ML-DFT (r2SCAN) predicts that NiRh2Ir2 (space group Immm, no. 71) has an elastic tensor component C13 of 186 GPa.